* cubic Cu5Mg8Si4Sn2 (space group P-43m): ML-r2SCAN optical reflectivity R at 650 nm 40.3 %
* tetragonal MgPt7In2Si2 (magnesium platinum indium silicide) (space group I4/mmm): ML-r2SCAN optical reflectivity R at 650 nm 60.3 %
* tetragonal SrTa2Ge2 (strontium tantalum germanide) (space group P4/nmm): ML-r2SCAN optical reflectivity R at 650 nm 45.5 %
* monoclinic CoHf2Mg4Pd3Sn3 (space group Pm): ML-r2SCAN optical reflectivity R at 650 nm 49.9 %
* orthorhombic Co2Ga4Ir4Nb11Ti6 (space group Pmmm): ML-r2SCAN optical reflectivity R at 650 nm 60.9 %
* cubic intermetallic VScMoFe (space group F-43m): ML-r2SCAN optical reflectivity R at 650 nm 59.7 %
* orthorhombic intermetallic Sr2Sc4Al3Ga4 (space group Pmma): ML-r2SCAN optical reflectivity R at 650 nm 54.9 %
* Y8AlP3Te4 (space group R-3m): ML-r2SCAN+rVV10 optical reflectivity R at 650 nm 28.2 %
* tetragonal Zr2MoSi2 (zirconium molybdenum silicide) (space group P4/mbm): ML-r2SCAN optical reflectivity R at 650 nm 49.8 %
* orthorhombic intermetallic Y3FeZn2 (space group Cmmm): ML-r2SCAN optical reflectivity R at 650 nm 45.9 %
* CeMgAl2Cr2Ru (space group P4/mmm): ML-r2SCAN optical reflectivity R at 650 nm 53.3 %
* hexagonal InPtGe (indium platinum germanide) (space group P63/mmc): ML-r2SCAN optical reflectivity R at 650 nm 59.5 %
* tetragonal intermetallic Sr2InBi2 (space group P4/mbm): ML-r2SCAN+rVV10 optical reflectivity R at 650 nm 46.8 %
* orthorhombic MnAlP (manganese aluminum phosphide) (space group Pnma): ML-r2SCAN optical reflectivity R at 650 nm 53.3 %
* SrZrIr2In (space group I-4m2): ML-r2SCAN optical reflectivity R at 650 nm 46.2 %
* tetragonal SrCu2Si2 (strontium copper silicide) (space group I4/mmm): ML-r2SCAN optical reflectivity R at 650 nm 41.2 %
* monoclinic intermetallic La2In3Al2 (space group C2/m): ML-r2SCAN optical reflectivity R at 650 nm 60.3 %
* monoclinic intermetallic NiPtHf4 (space group C2/m): ML-r2SCAN optical reflectivity R at 650 nm 57.0 %
* Au3RhB2 (space group C2/m): ML-r2SCAN optical reflectivity R at 650 nm 55.9 %
* tetragonal intermetallic Sc8Ti24In3Rh (space group I4/mmm): ML-r2SCAN optical reflectivity R at 650 nm 57.0 %
* cubic intermetallic MgPdAuGa (space group F-43m): ML-r2SCAN optical reflectivity R at 650 nm 77.2 %
* Sc5AsTe4 (space group I4/m): ML-r2SCAN optical reflectivity R at 650 nm 21.5 %
* hexagonal Al3Ge21N2Ta3Zn (space group P63/mmc): ML-r2SCAN optical reflectivity R at 650 nm 53.9 %
* Zr3Rh4Ge4 (space group Immm): ML-r2SCAN optical reflectivity R at 650 nm 53.3 %